Surrogate-model predictions

ferroelectric orthorhombic HfO₂, Sn-N pair (Sn_{Hf}–N_{O}) | surrogate HSE (remark: shallow levels aren't counted) | Ec − ε(3+/2+) 4.35 eV
corundum (Al₂O₃), N-Mn pair (N_{O}–Mn_{Al}) | estimated HSE | association energy for (Mn_{Al}–N_{O})[4+] formed from Mn_{Al}[1+] + N_{O}[3+] (> 0 is attractive) -0.39 eV
4H-SiC (space group P6₃mc), O-Na pair (Oᵢ–Naᵢ) | surrogate HSE (remark: shallow levels aren't counted) | ε(1+/1-) − Ev 2.14 eV
beta-Ga₂O₃ (space group C2/m), vacancy-Mo pair (V_{Ga}–Mo_{Ga}) | ML-estimated HSE (remark: shallow levels aren't counted) | ε(1+/0) − Ev 1.22 eV